Surrogate-model predictions

With surrogate r2SCAN+rVV10, we obtain for monoclinic In2Ge2O7(111) covered by fcc Cu(100) (remark: this method failed a lab check: work of separation) a work of separation of 1.73 J/m².
With surrogate r2SCAN+rVV10, we obtain for orthorhombic HfSi2(010) covered by orthorhombic CaAg(001) a work of separation of 2.06 J/m².